Source of all values: a machine-learned model estimating the named method's output, not calculations or measurements. Some random noise has been added.

Checked the ML-estimated HSE06 total cluster binding energy for the dopant-decorated vacancy MgGaV in Si (Fd-3m) (remark: all defects neutral) and got 4.0 eV.
Note on the first-neighbour pair formed by one Ru atom in place of a host Si atom and the Sn_Si substitutional defect in SiGe: defect-pair binding energy (all species neutral, positive for attraction) with ML-estimated HSE06 is 0.2 eV.
In ML-estimated HSE06, the neutral-pair binding energy associated with P substituting for Si and Pt occupying one Si site side by side in SiGe is about 1.38 eV.
The short answer is that the ML-estimated r2SCAN segregation energy per atom (most stable interface position minus a position inside the semiconductor) for the N_i defect at the interface of Nb3Rh on Si(001) (remark: an idealized interface) is -1.98 eV.
[ML-estimated r2SCAN] The relaxed separation work for HfO2(-111) (baddeleyite structure) covered first with 5.3e14 N atoms per square centimetre and then with Pt(001) (remark: not checked against measurements) is 0.39 J/m2.
What does ML-estimated r2SCAN give for the separation energy per unit area (after relaxation, impurity kept on the side that minimizes the energy) of the interface between Pt(111) and rock salt-type VN(001) containing 7.6e14 H atoms per square centimetre (remark: not checked against measurements)? 0.8 J/m2.
The ML-estimated HSE06 prediction for the defect-pair binding energy (all species neutral, positive for attraction) of the first-neighbour pair formed by Sn substituting for Si and one Cl atom in place of a host O atom in zircon, ZrSiO4 is 1.7 eV.
Note that the ML-estimated HSE06 neutral-pair binding energy for substitutional vanadium on the Al site in the first coordination shell of a single Na interstitial in α-Al2O3 is 1.3 eV.
Estimated bulk-to-interface transfer energy (dopant energy at the best interface site minus that in the semiconductor) for interstitial Cl in the interfacial region of LaCu2/Ge(110) (remark: an idealized interface) (ML-estimated r2SCAN): -4.63 eV.
Result for In on the Si sublattice at the plane of contact between amorphous Hf0.9Si0.1O1.45N0.36 and SiGe(001) (remark: an idealized interface; a learned potential made the glass), ML-estimated r2SCAN level, solute segregation energy (energy with the dopant at its preferred interface site less that with it in the semiconductor): -0.18 eV.
The ML-estimated r2SCAN work of separation (relaxed separated slabs minus the joined interface, per unit area, with the impurity on its preferred side) for Ni(001) bonded to HfO2(-111) (baddeleyite structure) with Mn impurities at 4.6e14 cm⁻² in between (remark: not checked against measurements) is 1.28 J/m2.
[ML-estimated r2SCAN+rVV10] The relaxed adhesion energy (work per area to split the interface, minimized over which surface keeps the impurity) for Ir(111) deposited over an amount of O equivalent to 2/3 ML on antifluorite-type Na2O(111) (remark: this method failed a lab check: a work of adhesion's change between two substrates) is about 0.95 J/m2.
For substitutional Sb at an interface site in the Zr2Si/Ge(001) stack (remark: an idealized interface), ML-estimated r2SCAN gives the interface segregation energy (referenced to the dopant inside the semiconductor, negative if the best interface site attracts it) as -1.1 eV.
For reference, the ML-estimated HSE06 pair binding energy for the Re_Si substitutional defect as a nearest neighbour of a single Zn interstitial in HfSiO4 (remark: all defects neutral) is 4.32 eV.
